Room-temperature ML-estimated band gap of Rb3Sb3(AlO6)2: 3.92 eV